Estimates, from a fitted model

Columns: ML-estimated coefficient of thermal conductivity [W/(cm K)]; ML-estimated highest optical phonon frequency [cm⁻¹]
CsBaV4Ag3O13, 0.009, 943
SrAg2Te2, 0.0062, 142
Cs2Cd3(Bi4O7)4, 0.009, 628
PdBr3, 0.017, 245
Li2LaLuCl8, 0.011, 297
Ag12Sb4Te13, 0.0032, 172
Zr3H3N5, 0.050, 2129
Sr4La3CeO10, 0.014, 587
R-3m Sb8Se9, 0.011, 198
Tl9BiS6 (#140), 0.0040, 270
Eu9Nb3Bi4O27, 0.021, 728
PbVFe2 (#225), 0.09, 251
CsCu5Te3, 0.0050, 196
NaRhS2, 0.047, 338
MgZn3Ru4O12, 0.038, 686
ZrS0.7Se1.3, 0.057, 311
Al8GeC7, 0.12, 856
Si0.2Zr0.8Te2, 0.012, 338
MgSnAs2, 0.056, 300
NaAl2AgSe4, 0.008, 381
GeSe1.5S0.5, 0.023, 386
MgGeP2, 0.21, 404
O8N1.88As0.12Se, 0.021, 1724
Al0.15Ga1.85O3 (#167), 0.077, 753
TbInIr, 0.13, 199
Li2.09Ba0.91ZnSb2, 0.016, 340
RbSn3Sb3, 0.032, 182
ScCoNi, 0.17, 309
NaHg3YS5, 0.0063, 344
CrInS3, 0.020, 377
CrZrTe3, 0.012, 253
C2/m Sc1.19Yb0.81Si2O7, 0.052, 1093